# Machine-learning estimates for possibly hypothetical materials

Q: What does ML-r²SCAN+rVV10 and r²SCAN give for hexagonal Cs2Te (space group P6_3/mmc)?
A: The mean longitudinal optical phonon energy is 12 meV.

Task: estimate the ML-DFT-r2SCAN result for monoclinic Bi2Ge2O7 (space group C2/m).
Answer: mean longitudinal optical phonon energy 50 meV

Task: estimate the ML-r²SCAN+rVV10 and r²SCAN result for triclinic BaCa3BiSbPtAu (space group P-1).
Answer: mean longitudinal optical phonon energy 18 meV

Task: estimate the ML-r²SCAN+rVV10 and r²SCAN result for β-HfNI.
Answer: mean longitudinal optical phonon energy 49 meV